Estimates for ideal, clean interfaces

Compound, Method, Remark, Interface separation energy [J/m^2]
NaYS₂(0001) [R3̄m] with a SrHg(100) [Pm3̄m] overlayer, estimated r2SCAN+rVV10, this method failed a lab check: work of separation, 0.63
I4/mcm Mo2B(001) on Pm-3m SrTl(110), estimated r2SCAN+rVV10, -, 2.29
TaB(001) [Cmcm] with a Hf₃AlN(010) [Cmcm] overlayer, estimated r2SCAN+rVV10, -, 5.64
Ag₂GeS₃(100) [Cmc2₁] with a ThNiSn(110) [F4̄3m] overlayer, estimated r2SCAN+rVV10, -, 1.96
TaRu(101) [P4/mmm] with a Nb₂AlC(0001) [P6₃/mmc] overlayer, estimated r2SCAN+rVV10, -, 4.94
Ta₄AlC₃(0001) [P6₃/mmc] with a Pt₃Si(111̄) [C2/m] overlayer, estimated r2SCAN+rVV10, -, 5.2
Fd-3m LiZn(111) on Pm-3m YZn(111), estimated r2SCAN+rVV10, -, 1.79
NdAlO₃(0001) [R3̄c] with a NdCd(110) [Pm3̄m] overlayer, estimated r2SCAN+rVV10, this method failed a lab check: work of separation, 1.49